Cd₂HgMgTe₆Zn₂ (Cc, #9) (at 300 K) was studied in ML-DFT (r2SCAN), where its heat capacity weighted anharmonic linewidth percent of frequency equals 2.91.
Be₂O₁₀P₂U (P4bm, #100) (at 300 K) was studied in ML-DFT (r2SCAN), where its heat capacity weighted anharmonic linewidth percent of frequency equals 2.77.
Within ML-DFT (r2SCAN), LaNbO₆RaZn (P1, #1) (at 300 K) is found to have a heat capacity weighted anharmonic linewidth percent of frequency of 4.84.
CuZnPdF6 (P42nm) (at 300 K) was studied in ML-DFT (r2SCAN), where its heat capacity weighted anharmonic linewidth percent of frequency equals 3.56.
CHf₂N₄ (P3̄m1, #164) (at 300 K) was studied in ML-DFT (r2SCAN), where its heat capacity weighted anharmonic linewidth percent of frequency equals 3.78.
MgNiP2O7 (P21/c) (at 300 K) was studied in ML-r²SCAN+U, where its heat capacity weighted anharmonic linewidth percent of frequency equals 1.58.
Within ML-DFT (r2SCAN), Ca₃CoCuO₆ (C2/c, #15) (at 300 K) is found to have a heat capacity weighted anharmonic linewidth percent of frequency of 2.18.
Within ML-DFT (r2SCAN), ErLa₂LuS₆ (P2₁/c, #14) (at 300 K) is found to have a heat capacity weighted anharmonic linewidth percent of frequency of 2.81.